Surrogate-model predictions

Compound & Functional & Remark & Work of separation [J/m²] \\
\hline
ScNiBi(110) covered by TaC(100) & ML-r2SCAN+rVV10 & this method failed a lab check: work of separation & 1.63 \\
SnF$_{3}$(100) covered by CuAlTe$_{2}$(001) & ML-r2SCAN+rVV10 & - & 1.14 \\